# Predictions of a model fitted to DFT for real and hypothetical materials

- GaLi₃K₂S₄ (space group Ibam): ML-r2SCAN meta-GGA mean electron mass 0.52 electron masses
- amorphous Si71Al24Y5 oxynitride with 26% N: ML-r2SCAN+rVV10 (remark: a learned potential made the glass) Young's modulus 123 GPa
- BiInSeO₂ (space group P6₃cm): ML-r2SCAN+rVV10 (remark: without LO-TO splitting) top optical phonon 517 cm⁻¹
- Mg2SeS (space group Pna21): ML-r2SCAN meta-GGA mean lattice thermal conductivity with one isotope of each element at 300 K by the Boltzmann equation in r2SCAN 12.0 W/(m K)
- non-crystalline (In₂O₃)₀.₆(Bi₂O₃)₀.₄: ML-r2SCAN+rVV10 (remark: a learned potential made the glass) density 7.56 g/cm³
- Ac3Sr2Ni3In (space group Amm2), (001) surface: ML-RPBE adsorption energy of H by RPBE -0.52 eV
- tetragonal Pd₄S(110)/cubic LiCl(100): ML-r2SCAN+rVV10 (remark: this method failed a lab check) work of separation 0.71 J/m²
- AgPd (space group R-3m): ML-r2SCAN meta-GGA predicted band gap 0.00 eV
- PrKSiSe₄ (space group P2₁): ML-r2SCAN and r2SCAN+rVV10 static permittivity 9.9
- Y₃Ge₅ contact on Ga₂AsSb(001): ML-r2SCAN meta-GGA interface energy -0.05 J/m²
- Ti₃GeO₈ (space group Immm), neutral O vacancy (VO), O-rich limit: ML-r2SCAN meta-GGA defect formation energy 4.45 eV
- TiSb₂ contact on ZnO(0001̄): ML-r2SCAN meta-GGA interface energy -1.84 J/m²